Estimates for ideal, clean interfaces

Within ML-r²SCAN+rVV10, Rh(001) bonded to monoclinic tungsten trioxide-type WO$_{3}$($\bar{1}$01) (remark: this method failed a lab check: a work of adhesion's change between two substrates) is found to have an ideal work of separation of 0.99 J m⁻².

NdMg$_{2}$(110) on a ZnTe(110) substrate was studied in ML-r²SCAN+rVV10 (remark: this method failed a lab check: work of separation), where its ideal work of separation equals 1.47 J m⁻².